Neural-network predictions (not simulated directly):

O64 Pb1 Zr31 (space group P-42m, No. 111) / ML-DFT (r2SCAN) / rigidity modulus 65 GPa
Mg3Ag6In2 (space group C2/m) / ML-DFT (r2SCAN) / rigidity modulus 22.1 GPa
Ag3 Rh3 Se8 Zr1 (space group R3m, No. 160) / ML-r2SCAN+rVV10 / rigidity modulus 20.3 GPa
CaMg2Pt3 (space group P6/mmm) / ML-DFT (r2SCAN) / rigidity modulus 53 GPa
Hf1 I8 Tc1 (space group P-1, No. 2) / ML-DFT (r2SCAN) / rigidity modulus 4.56 GPa
As1 F1 Mg1 Ra1 (space group P4/nmm, No. 129) / ML-DFT (r2SCAN) / rigidity modulus 28.3 GPa
Sn2GeSi (space group P4/nmm) / ML-DFT (r2SCAN) / rigidity modulus 35.5 GPa
As2 Ti1 (space group Pnnm, No. 58) / ML-DFT (r2SCAN) / rigidity modulus 76 GPa
Sm3InCo4O12 (space group P4/n) / ML-DFT (r2SCAN) / rigidity modulus 102 GPa
Mg4SiNi4Sn3Pt2 (space group Cm) / ML-DFT (r2SCAN) / rigidity modulus 49.0 GPa
F6 Ni3 O6 Sb4 (space group I-43m, No. 217) / ML-r2SCAN+U / rigidity modulus 37.2 GPa
B6 Ir1 Os1 Ru1 Zn1 (space group I-42m, No. 121) / ML-DFT (r2SCAN) / rigidity modulus 137 GPa
Al7 B1 N8 (space group P3m1, No. 156) / ML-DFT (r2SCAN) / rigidity modulus 135 GPa
LiCdSF (space group Pna21) / ML-DFT (r2SCAN) / rigidity modulus 16.0 GPa
Cu2 Pd1 Zn2 (space group R-3m, No. 166) / ML-DFT (r2SCAN) / rigidity modulus 42.0 GPa
Fe1 Mn2 O6 Ta1 (space group R3, No. 146) / ML-r2SCAN+U / rigidity modulus 71 GPa